Properties predicted by machine learning:

When Zn at the Ga position (Zn_Ga) in cubic Ga8As7P (F-43m) is calculated with ML-DD-RSH-CAM (remark: further charges may be stable), the transition level ε(-/0) measured from the VBM is 0.0 eV. When Mg at the Er position (Mg_Er) in monoclinic ErMoO4F (P2_1/c) is calculated with ML-r2SCAN with HSE06 band edges (remark: further charges may be stable; 4f levels left out), the transition level ε(-/0) measured from the VBM is 1.5 eV. When Au at the Cd position (Au_Cd) in orthorhombic Cd4Te3Se (Pmm2) is calculated with ML-r2SCAN+rVV10 with HSE06 band edges (remark: further charges may be stable), the transition level ε(-/0) measured from the VBM is 0.4 eV. When vanadium at the Mg position in orthorhombic Cs2MgCd2Te4 (Ibam) is calculated with ML-HSE06 hybrid DFT (remark: further charges may be stable), the transition level ε(-/0) measured from the VBM is 2.6 eV. We ran ML-HSE06 hybrid DFT on Cl on Te's site in CaSnTe2 (R-3m) (remark: further charges may be stable) and found that its transition level ε(-/0) measured from the VBM is 1.3 eV. We ran ML-r2SCAN with HSE06 band edges on an As vacancy (V_As) in rhombohedral EuAl2As2O7 (R32) (remark: further charges may be stable) and found that its transition level ε(-/0) measured from the VBM is 1.4 eV. When an O interstitial (O_i) in triclinic C12H14O3 (P-1) is calculated with ML-r2SCAN with HSE06 band edges (remark: further charges may be stable), the transition level ε(-/0) measured from the VBM is 3.0 eV. When a La vacancy (V_La) in triclinic LaP5O14 (P1) is calculated with ML-r2SCAN with HSE06 band edges (remark: further charges may be stable), the transition level ε(-/0) measured from the VBM is 1.9 eV.